formula & space group & system & method & remark & result \\
\hline
RbNa3Hg4 & Pmma & - & ML-r2SCAN & - & plasma energy ħω_p 3.4 eV \\
Pbca ZnSb(100) on I-43d Bi4Ge3O12(100) & - & - & ML-r²SCAN+rVV10 with HSE06 band edges & - & valence-band offset (film minus the substrate) 3.0 eV \\
amorphous Co$_{55}$Si$_{31}$H$_{14}$ (2.224 g/cm3) & - & - & ML-r2SCAN & a learned potential made the glass & low-frequency dielectric constant 16 \\
K$_{4}$HCl$_{2}$F & P2/m & - & ML-r²SCAN+rVV10 & without LO-TO splitting & top zone-centre optical mode 659 cm^-1 \\
CaSnO$_{3}$–Ba$_{x}$Sr$_{1-x}$TiO$_{3}$ (x = 0.5) heterointerface, (001) orientation, at the in-plane lattice constant of BaTiO$_{3}$ & - & - & an ML model of a dielectric-dependent hybrid+SOC & this method failed a lab check & conduction-band offset (second layer minus the first layer) -0.5 eV \\
amorphous Si$_{0.87}$Mg$_{0.13}$O$_{0.974}$N$_{0.597}$ & - & - & an ML model of a learned potential & - & mass density (ρ) 2.7 g cm⁻³ \\
NaTeIrSe & P$\bar{3}$m1 & - & ML-r2SCAN & - & elastic shear modulus 31 GPa \\
amorphous Ga$_{21}$Ge$_{39}$Te$_{27}$Se$_{13}$ & - & - & ML-r²SCAN+D3 & a learned potential made the glass & per-atom formation energy -0.1 eV atom⁻¹ \\
Mo$_{12}$H$_{18}$Ge$_{2}$CuN$_{6}$ & Pbam & - & ML-HSE06 & - & estimated band gap 0.0 eV \\
KRhU$_{2}$S$_{4}$ & Cmcm & (112) slab & ML-r2SCAN & - & work function φ 3.6 eV \\
SrSc$_{2}$(SeO$_{3}$)$_{4}$ & P$\bar{1}$ & manganese replacing scandium & ML-HSE06 & further charges may be stable & transition level ε(0/+1) measured from the VBM 1.2 eV \\
Ag$_{2}$NiSn & Fm$\bar{3}$m & Ni and Sn on each other's sites, charge: 0 & ML-r2SCAN & - & formation energy of a pair of neighbouring anti-site defects 1.1 eV \\
Cr13GeMo4C4 & Pm & - & ML-r2SCAN & - & elastic shear modulus 123 GPa \\
Ba$_{2}$ScBi$_{2}$ & Ibam & (010) slab & ML-r²SCAN+rVV10 & - & work function φ 2.1 eV \\
Pd(110)/ML SnSe$_{2}$ contact & - & - & ML-r²SCAN+rVV10 with HSE06 band edges & this method failed a lab check & barrier height Φ$_{Bn}$ 0.2 eV \\
Ca2Al3Sn & Cm & - & ML-r2SCAN & - & plasma energy ħω_p 3.5 eV \\
Hf$_{2}$O(AsO$_{4}$)$_{2}$ & Cmce & (100) slab & ML-r2SCAN & - & IP 8.0 eV \\
La$_{2}$Ni$_{4}$RhSb$_{3}$ & P$\bar{4}$m2 & (111) slab & ML-r²SCAN+rVV10 & - & surface energy per unit area 1.3 J/m² \\
Cu2HfF8 & C2221 & - & ML-r²SCAN+U & - & estimated band gap 3.2 eV \\
CuHf3S & Pm-3m & (221) surface & ML-r²SCAN+rVV10 & - & surface energy per unit area 1.7 J/m² \\
Ca$_{2}$InB$_{2}$C$_{4}$ & C2/m & - & ML-r2SCAN & - & ΔE$_{f}$ -0.2 eV atom⁻¹ \\
C-type promethium oxide & - & (111) slab & ML-r²SCAN+rVV10 & 4f levels left out & IP 5.4 eV \\
Pd$_{2}$ZrIn & P6$_{3}$/mmc & - & ML-r2SCAN & - & elastic shear modulus 45 GPa \\
Rb$_{3}$K$_{3}$HgF$_{8}$ & R$\bar{3}$m & fluorine monovacancy & ML-HSE06 & further charges may be stable & transition level ε(0/+1) measured from the VBM 3.7 eV \\